MgCo2B6O12 (No. 146), V_O^0, O-rich
functional: ML-r²SCAN+U
defect formation enthalpy ΔHf: 6.34 eV

Sc2Si2O7 (110) with a W (110) overlayer
functional: ML-r²SCAN+rVV10 with HSE06 band edges
electron injection barrier: 1.74 eV